formula & symmetry & system & method & IP [eV] \\
\hline
GaRhO3 & P63/mmc & (30-31) surface, from the bulk band edges & ML-HSE06 & 6.91 \\
Li2TiWO6 & R3 & (3-1-21) surface, from the bulk band edges & ML-HSE06 & 8.78 \\
Sr2Bi2O5 & P21/m & (103) surface, from the bulk band edges & ML-r2SCAN & 4.93 \\
scandium oxide (Sc$_2$O$_3$) & #70 & (001) surface, from the bulk band edges & ML-HSE06 & 6.65 \\